Learned estimates of DFT results for possibly hypothetical materials (not calculations).

With ML-r²SCAN, we obtain for Mg$_3$ZnSe$_4$ (Cmce, orthorhombic) an electronic permittivity by r2SCAN of 5.20.
With ML-r²SCAN, we obtain for amorphous Ge24As14Si3Se59 (remark: a learned potential made the glass) a static dielectric constant of 9.7.
With ML-r2SCAN with HSE06 band edges, we obtain for a ZrNi$_2$Si$_2$/4H-SiC(0001) Schottky junction (remark: this method failed a lab check) an electron barrier of 1.40 eV.
With ML-r2SCAN+rVV10 with HSE06 band edges, we obtain for ZnAl$_2$S$_4$(111) on top of ferroelectric orthorhombic HfO$_2$(100) a valence offset (film less substrate) of 2.75 eV.
With ML-r2SCAN+U and HSE06, we obtain for CrPO4·H2O (C2/c) an electronic permittivity of 3.11.
With ML-r2SCAN+rVV10 with HSE06 band edges, we obtain for ML MoSe$_2$ supported on TiN(110) (remark: this method failed a lab check) an electron barrier of 0.42 eV.
Calculations on PbCl$_2$(001) on top of MgSe$_2$(100) with ML-r2SCAN+rVV10 with HSE06 band edges yield a valence offset (film less substrate) of -1.98 eV.
Calculations on a Cr(110) coating on rock salt-type SrO(001) with ML-r2SCAN+rVV10 with HSE06 band edges yield an electron barrier of 1.60 eV.
With ML-r2SCAN+rVV10 with HSE06 band edges, we obtain for ML WSSe (Se side down) supported on In(101) (remark: this method failed a lab check) an electron barrier of 0.70 eV.
Calculations on the point defect Zr$_{Nd}$ in Mo$_2$NdRbO$_8$ (Pbcn, orthorhombic) with ML-r2SCAN with HSE06 band edges (remark: further charges may be stable; 4f levels left out) yield a transition level above valence band (+1/0) of 4.20 eV.
With ML-HSE06 + SOC, we obtain for Al0.625Ga0.375Sb/In0.4375Al0.0625Ga0.5As0.875Sb0.125 on GaSb(001) (remark: this method failed a lab check) an electron barrier from the first layer into the second of -1.19 eV.
Calculations on ML WS$_2$ supported on Os(10$\bar{1}$0) with ML-r2SCAN+rVV10 yield a unrelaxed work of separation of 1.58 J/m².